Ca0.5Pb0.5Zr0.5Hf0.5O3/SrSnO3 on KTaO3(001); an ML model of a dielectric-dependent hybrid with spin–orbit coupling (remark: this method failed a lab check); valence band lineup (first layer measured from the second layer): 1.78 eV
Sr(111)/Y2Si2O7(111); ML-r²SCAN+rVV10 with HSE06 band edges; Schottky barrier Φ_n: 1.21 eV